ML-r2SCAN+rVV10 shifted to the HSE06 gap predicts that GaThBr5 (space group C2/c) has an onset of direct absorption at 10 per μm of 4.19 eV. ML-r2SCAN+rVV10 gives SOBr2 (space group P21/c) a predicted least direct gap slope with log volume of 0.58 eV. ML-DFT-r2SCAN gives Hf5MgGe (space group P-6) a Debye temperature of 266 K. ML-DFT-r2SCAN gives BaRaU2O8 (space group Pbcm) a highest polar longitudinal frequency of 790 cm-1. ML-DFT-r2SCAN gives Cr3AlN (space group P-4m2) a transverse sound speed of 3.98 km/s. ML-r2SCAN shifted to the HSE06 gap + spin-orbit coupling predicts that BaCdB2O5 (space group C2) has a birefringence at 589 nm of 0.079. ML-r2SCAN+rVV10 and HSE06 predicts that K2MnS2 (space group Ibam) has a strongest infrared line's intensity of 366 km/mol. ML-DFT-r2SCAN predicts that Ti3VC3 (space group Imm2) has a permittivity at 633 nm (ε1) of 4.8. ML-DFT-r2SCAN gives Y2Au5Ga3 (space group Cmc21) a Poisson ratio of 0.369. ML-r2SCAN+rVV10 and HSE06 gives Pb2Y2O7 (space group Fd-3m) a refractive index of 2.16. ML-r2SCAN+U predicts that MgWF6 (space group R-3) has a hole mass (along c) of 17.1 m_e. ML-DFT-r2SCAN predicts that Li2MnPt9 (space group C2/m) has a width of hyperbolic range of 0.000 eV. ML-DFT-r2SCAN predicts that Sr6LaRh(BiO3)6 (space group R-3) has an elastic constant (C13) of 44 GPa. ML-r2SCAN+rVV10 and r2SCAN predicts that palladium sulfite (PdSO3) (space group P21/m) has an electron polaron mass of 3.40 m_e. ML-r2SCAN+rVV10 gives Zn2AlPN4 (space group I-4) a Young's modulus of 301 GPa. ML-DFT-r2SCAN gives La(HCO2)3 (space group R3m) a gap slope with pressure of -4 meV/GPa. ML-DFT-r2SCAN gives CuNi2Ge3Pd6Rh4 (space group Fmmm) a density of 10.9 g/cm³. ML-DFT-r2SCAN gives Sr3Ca21Ni8O32 (space group Pmn21) (for T = 300 K) a heat capacity weighted anharmonic linewidth percent of frequency of 2.66. ML-DFT-r2SCAN gives FeMoCu2 (space group Pmn21) an elastic constant (C44) of 71.1 GPa. ML-DFT-r2SCAN gives Sr3GeSi2O9 (space group P-1) an electron Frohlich coupling of 2.82. ML-r2SCAN+rVV10 shifted to the HSE06 gap predicts that BaCa2As2 (space group P-3m1) has an onset of direct absorption at 1 per μm of 2.33 eV. ML-DFT-r2SCAN predicts that IrRu2O6 (space group Pbcn) has a width of hyperbolic range of 0.000 eV. ML-DFT-r2SCAN gives NIr2 (space group P63/mmc) an interband ε2 (1 eV) of 31.6. ML-DFT-r2SCAN gives Li2Mg4Si4O13 (space group P-1) a hole density of states mass of 10.8 m_e.